Machine-learning estimates, not calculations

We ran ML-estimated r2SCAN+rVV10 on the Ni<sub>3</sub>S<sub>2</sub> (10-11)/ThP (100) interface and found that its W<sub>sep</sub> is 2.25 J/m².